Estimates from a network trained on simulations for real and hypothetical materials

With ML-r2SCAN+rVV10, we obtain for Ag$_{2}$SiS$_{3}$ [Cmc2$_{1}$, no. 36] a single-crystal elastic constant C44 of 12.9 GPa.
Calculations on TaWIn$_{2}$Ni$_{2}$ [Amm2, no. 38] with ML-r2SCAN meta-GGA yield a ρλ product along the best axis of 14.5 ×10⁻¹⁶ Ω m².